Nb₄MoS₈ (P6₃/mmc); ML-r2SCAN; bulk modulus of elasticity: 91 GPa
Nd2CoRhAs4 (Amm2); ML-r2SCAN; bulk modulus of elasticity: 104 GPa
SrLa5Mg6 (C2/m); ML-r²SCAN+rVV10; bulk modulus of elasticity: 31 GPa
La₂CaAu (Cmcm); ML-r2SCAN; bulk modulus of elasticity: 33 GPa
YWN₃ (Cmcm); ML-r2SCAN; bulk modulus of elasticity: 160 GPa
NdBO3 (Pnma); ML-r2SCAN; bulk modulus of elasticity: 126 GPa
PmPdSb₂ (P4/nmm); ML-r²SCAN+rVV10; bulk modulus of elasticity: 77 GPa
HfCaFeGe2 (C2/m); ML-r2SCAN; bulk modulus of elasticity: 84 GPa
Ni₂VTeS₂ (P2₁/m); ML-r²SCAN+rVV10; bulk modulus of elasticity: 31 GPa
SeRhAgSb₂ (P4/nmm); ML-r²SCAN+rVV10; bulk modulus of elasticity: 87 GPa
La₂AsPd₃Au₁₀ (Immm); ML-r2SCAN; bulk modulus of elasticity: 119 GPa
LaZr₂Ga₆ (P6/mmm); ML-r2SCAN; bulk modulus of elasticity: 97 GPa
NaGa₃H₈ (Pmmn); ML-r²SCAN+rVV10; bulk modulus of elasticity: 15 GPa
TiMoB₃ (Cmcm); ML-r2SCAN; bulk modulus of elasticity: 290 GPa
YSc3Cu8O16 (P-4); ML-r2SCAN; bulk modulus of elasticity: 183 GPa
In₃Ag₂Au₂ (C2/m); ML-r2SCAN; bulk modulus of elasticity: 77 GPa